{"compound": "Ti3Al8Fe4Si30", "space_group": "I4/mmm", "method": "ML-r2SCAN", "interband imaginary permittivity ε″ at 1.5 eV": 21}
{"compound": "As6In2O", "space_group": "Fm-3m", "method": "ML-r2SCAN", "interband imaginary permittivity ε″ at 1.5 eV": 13}
{"compound": "Ti2PtGa", "space_group": "P4/mbm", "method": "ML-r2SCAN", "interband imaginary permittivity ε″ at 1.5 eV": 24}
{"compound": "Mg8In2Ga", "space_group": "C2/m", "method": "ML-r2SCAN", "interband imaginary permittivity ε″ at 1.5 eV": 42}
{"compound": "Ca13Pd2", "space_group": "P-1", "method": "ML-r2SCAN", "interband imaginary permittivity ε″ at 1.5 eV": 9}
{"compound": "Nb7AlGaB3", "space_group": "Pn-3", "method": "ML-r2SCAN", "interband imaginary permittivity ε″ at 1.5 eV": 29}
{"compound": "Sn2ZnP", "space_group": "R-3m", "method": "ML-r2SCAN+rVV10", "interband imaginary permittivity ε″ at 1.5 eV": 35}
{"compound": "SrCLa2Ni", "space_group": "P4/mmm", "method": "ML-r2SCAN", "interband imaginary permittivity ε″ at 1.5 eV": 16}
{"compound": "YTi7", "space_group": "I4/mmm", "method": "ML-r2SCAN", "interband imaginary permittivity ε″ at 1.5 eV": 25}
{"compound": "Ti3Ni2B6", "space_group": "R3m", "method": "ML-r2SCAN", "interband imaginary permittivity ε″ at 1.5 eV": 26}
{"compound": "TiPd9Au2", "space_group": "P4/mmm", "method": "ML-r2SCAN", "interband imaginary permittivity ε″ at 1.5 eV": 35}
{"compound": "Y2Mg6Pd5Au8", "space_group": "P4/mcc", "method": "ML-r2SCAN", "interband imaginary permittivity ε″ at 1.5 eV": 16}
{"compound": "LaZrTa3", "space_group": "P6_3/mmc", "method": "ML-r2SCAN", "interband imaginary permittivity ε″ at 1.5 eV": 29}
{"compound": "Ca5Ag2Bi", "space_group": "I4/mcm", "method": "ML-r2SCAN", "interband imaginary permittivity ε″ at 1.5 eV": 15}
{"compound": "CaRuAl4", "space_group": "Pmma", "method": "ML-r2SCAN", "interband imaginary permittivity ε″ at 1.5 eV": 13}
{"compound": "Ba2CuAs2", "space_group": "C2/m", "method": "ML-r2SCAN+rVV10", "interband imaginary permittivity ε″ at 1.5 eV": 8}